Estimates, from a fitted model

For each compound: ML-estimated forbidden gap [eV]; ML-estimated formation energy [eV per atom]; ML-estimated bulk modulus [GPa]; ML-estimated Debye temperature Θ_D [K]
Al1.96Nd0.04O3 | 8.18 -3.5 225 926
Rb2SnI0.01Br2.99Cl3 (space group Fm-3m) | 3.19 -1.6 12.6 138
In1.3Cu0.26Se2.74 | 1.09 -0.52 37.7 189
TaBr4C16N2 | 2.38 0.20 13.3 183
Ag1 I2 O8 Ta1 | 3.25 -1.1 47.4 269
Rb3Al0.3B0.7P2 | 1.95 -0.53 17.6 167
GaN0.94As0.06 | 2.70 -0.67 186 605
In1 Ni1 S7 Y3 (space group P63, #173) | 1.62 -1.7 66 304